Estimated by a model fitted to DFT

At the estimated r2SCAN+rVV10 level, Pm-3m TiIr3(110) on R-3 Y6WO12(10-11) (remark: this method failed a lab check: work of separation) shows a work of separation of 2.05 J/m².
According to estimated r2SCAN+rVV10, Pm-3m SmRh(100) on Ia-3 AgSbF6(100) (remark: this method failed a lab check: work of separation) has a work of separation of 4.76 J/m².
At the estimated r2SCAN+rVV10 level, a film of Co2MnSi(110) on Ir2Si(100) shows a work of separation of 4.06 J/m².
According to estimated r2SCAN+rVV10, a film of TiC(100) on Ni3Sn4(001) has a work of separation of 1.7 J/m².